| formula | space group | case | theory | remark | result |
|---|---|---|---|---|---|
| Pa₂I₈Cl | C2/m, No. 12 | - | ML-r2SCAN+rVV10 | - | me* 10.4 mₑ |
| amorphous cobalt-tungsten-boron (41 at.% Co, 31 at.% W and 28 at.% B) | - | - | ML-r²SCAN | a learned potential made the glass | ΔEf 0.06 eV atom⁻¹ |
| InZnCdOF₅ | Pca2₁, No. 29 | - | ML-HSE06 | - | predicted energy band gap 3.34 eV |
| Ir | Fm-3m | dilute Si solute | ML-r²SCAN | - | ΔH_sol (elemental solute reference) -0.43 eV |